Within ML-r²SCAN, Au2 Cr1 S4 Sc1 (space group C2/c) is found to have an electron band mass of 0.94 m₀.
Ge2 O6 Zr1 (space group C2/c) was studied in ML-r²SCAN, where its electron band mass equals 0.81 m₀.
Within ML-r²SCAN, Y2Mo3O12 (space group P-421m) is found to have an electron band mass of 1.88 m₀.
F8 Hg1 Ni2 Zn1 (space group Cmmm) was studied in ML-r2SCAN+U, where its electron band mass equals 0.53 m₀.